Machine-learning estimates, not calculations

1. film of cubic LaB6(111) on C15 PrMg2(111): estimated r2SCAN+rVV10 work of interfacial separation 2.23 J/m2